Estimates, from a fitted model

For each compound: ML-estimated zero-frequency dielectric constant; ML-estimated polycrystalline bulk modulus [GPa]
La3YbO6, 22 122
Sm2P3H5O10, 7.7 51
KTa0.57Nb0.43O3, 564 168
Nb3NdBa3O12, 43 110
Zr2Ba3O7 (I4/mmm, No. 139), 36 130
CdBr2F8, 5.0 15.8
Ba2Dy0.9Gd0.1NbCe0.018O6.04, 41 146
Ba2PrTaO6, 40 137
CuI2, 7.9 17.6
NdTiNbO6, 35 139
CdHf2EuO6, 22 163
NbTbCa2O6, 28 143
K0.95Ag1.05MoO4, 7.8 41.1
Mo3Fe2S8, 18 79
Bi0.04Y0.96VO4, 11 134
Ba2TaInLa0.009Ga0.027O6.05, 25 156